Estimates from a network trained on simulations for materials that may not exist (not simulated directly):

When KAlH3BP2O10 (C2/c, #15) is calculated with ML-r2SCAN, the bulk modulus is 61 GPa.